Surrogate-model predictions

crystal & space group & system & theory & remark & result \\
\hline
CaF$_{2}$ (calcium fluoride) & Fm$\bar{3}$m, #225 & defect pair of a carbon interstitial defect and calcium-site tin & ML-estimated HSE06 hybrid DFT & shallow levels aren't counted & transition level below conduction band (+4/+3) 6.41 eV \\
bixbyite yttrium oxide & - & defect pair of oxygen-site chlorine and yttrium-site cadmium & estimated HSE06 hybrid DFT & shallow levels aren't counted & transition level below conduction band (0/-2) 0.59 eV \\
monoclinic ZrO2 & P21/c & Na on Zr's site next to interstitial F & ML-estimated HSE06 hybrid DFT & shallow levels aren't counted & transition level below conduction band (-2/-4) 2.82 eV \\
CuAu-type InGaAs$_{2}$ & - & defect pair of a vanadium interstitial defect and arsenic-site carbon, compositionally ordered alloy & surrogate HSE06 hybrid DFT & shallow levels aren't counted & transition level below conduction band (+2/+1) 0.3 eV \\